These calculated values have been blurred a little, so none is exact.

As for O at an interstitial site neighboring antisite Si on the C sublattice in 4H-carborundum (No. 186) (remark: the host may rearrange around Si_C–O_i(+4); Si_C–O_i(+4) may not be converged), the metastable transition level below conduction band (+4/+3) with approximate HSE06 comes out at about 2.34 eV.
Within the approximate PBE0 approximation, the transition level above valence band (+1/0) for Y on Hf's site next to a vacancy of O in monoclinic HfO2 (P21/c) takes the value about 3.80 eV.
With approximate PBE0, the binding energy (positive if they attract) (C_O(0) + La_Zr(-1) → C_O–La_Zr(-1)) for a La dopant on a Zr site neighboring a C dopant on an O site in ordered Hf$_{0.5}$Zr$_{0.5}$O$_2$ (No. 7, ordered alloy) is 0.77 eV.
System: H at an interstitial site neighboring a W dopant on a Hf site in m-hafnium(IV) oxide (remark: some electrons of W_Hf–H_i(-2) may be the host's own); functional: approximate r2SCAN; transition level above valence band (-1/-2): 4.0 eV.
Within the approximate r2SCAN approximation, the lowest energy found relative to the nearest pair (charge 0, 3.52 Å apart) for a Sc dopant on a Hf site neighboring a F dopant on an O site in o-hafnium(IV) oxide (No. 29) takes the value about 0.21 eV.
What does approximate HSE06 give for the migration barrier (along [1 0 1]) of interstitial vanadium diffusion in monoclinic hafnium(IV) oxide (No. 14, charge state +2, unpaired electrons: 3)? about 2.8 eV.
With exchange and correlation described by approximate r2SCAN, the segregation energy (from the interior of In0.5Al0.5P) for Sc in place of Al, Ga or In at the interface of In0.5Al0.5P on In0.5Ga0.5P(001) (1.55×10¹⁴ per cm²) is 0.0 eV.
Approximate PBE0 | a Li dopant on an Al site neighboring a Ca dopant on an Al site in w-aluminium nitride | transition level above valence band (0/-2) | about 2.27 eV
The predicted upper bound on the migration barrier (in all three dimensions) for H$_\text{i}$ diffusion in hcp elemental ruthenium (No. 194), using approximate r2SCAN, is about 0.59 eV.
For the interface of Al$_{0.5}$Ga$_{0.5}$As grown on (001) GaAs, the approximate r2SCAN conduction band offset (Al0.5Ga0.5As less GaAs) is about 0.17 eV.
Evaluating the binding energy (positive if they attract) (N_O(+4) + Y_La(0) → N_O–Y_La(+4)) for an Y dopant on a La site neighboring a N dopant on an O site in hexagonal lanthanum sesquioxide (remark: the host may rearrange around N_O–Y_La(+4); N_O(+4) may not be converged) with approximate HSE06 gives 0.14 eV.
For a system consisting of the In–vacancy pair moving on the Ru sublattice in hcp elemental ruthenium (No. 194), the approximate r2SCAN activation energy of diffusion is about 4.87 eV.
